Crystal  Space group  Theory  Estimated bandgap energy [eV]
orthorhombic CaRuN  No. 62  ML-r2SCAN  0.00
Ba20Sb6Te5As4  P-3c1  ML-r2SCAN  1.05
YSnRu2Ga4  R-3m  ML-r2SCAN  0.00
Na4Ge8P4Ir3Rh  I4mm  ML-r2SCAN  0.00